Estimates, from a fitted model

# ML-estimated highest zone-centre phonon frequency [cm⁻¹]; ML-estimated average volume per atom [Å³]; ML-estimated Debye temperature θ_D [K]; ML-estimated bulk modulus [GPa]; ML-estimated thermal conductivity k [W/(m K)]
Mg$_{3}$Cr$_{3}$Hg$_{2}$SO$_{16}$ | 1160 14.11 325 52 2.0
Tb$_{2}$As$_{2}$S$_{3}$O$_{11}$ | 1035 14.65 305 45.8 1.9
CuZr(SH)$_{6}$ | 2430 15.54 280 25.6 1.2
Zn-Pd compound Zn$_{0.99}$Pd$_{0.01}$ | 156 15.09 332 68 120
MgTa$_{4}$Mn$_{3}$In$_{4}$O$_{20}$ | 816 12.07 434 170 2.8
Ga6SCl5 | 361 24.1 211 24.2 1.2
HoP4Rh4 | 474 14.90 386 175 14
K$_{3}$AgBiICl$_{6}$ | 263 30.3 163 21.1 0.31